{"compound": "Mo2Co3Fe3Ga16Er4", "space_group": "Cmme", "method": "ML-r²SCAN", "reflectance at a wavelength of 633 nm [%]": 53.4}